Estimated by a model fitted to DFT

Crystal  Method  Remark  Work of interfacial separation [J m⁻²]
rhombohedral Bi4Se3(0001) deposited on cubic ZrMo2(110)  ML-predicted r2SCAN+rVV10  -  2.9
F-43m YNiBi(100) on Fm-3m NaI(100)  ML-predicted r2SCAN+rVV10  -  0.88
monoclinic NbSb2(10-1) deposited on cubic Mo3Ga(111)  ML-predicted r2SCAN+rVV10  -  2.52
hexagonal LaCu2(0001) deposited on orthorhombic HfSi(210)  ML-predicted r2SCAN+rVV10  -  2.63
hexagonal Tc(10-10) deposited on cubic TiIr3(100)  ML-predicted r2SCAN+rVV10  -  5.82
orthorhombic CaAg(001) deposited on cubic BaSnO3(110)  ML-predicted r2SCAN+rVV10  this method failed a lab check: work of separation  2.15
hexagonal Co(0001) deposited on tetragonal TaTe4(100)  ML-predicted r2SCAN+rVV10  -  1.27
cubic ScPt3(111) deposited on hexagonal Re(0001)  ML-predicted r2SCAN+rVV10  -  5.07